Estimated by a model fitted to DFT

Task: estimate the ML-HSE06 result for the 1NN complex of Cu at a site normally held by Si with Zn occupying one C site in 4H-SiC (remark: shallow levels aren't counted).
Answer: transition level below conduction band (+1/0) 2.68 eV

Task: estimate the ML-HSE06 result for Be substituting for Hf paired with a Co interstitial in monoclinic HfO2 (remark: shallow levels aren't counted).
Answer: E_C − ε(-1/-2) 1.02 eV

Q: What does ML-HSE06 give for interstitial Na next to interstitial O in α-Al2O3?
A: The binding energy of the complex formed via Na_i(+1) + O_i(0) → Na_i–O_i(+1) is 0.34 eV.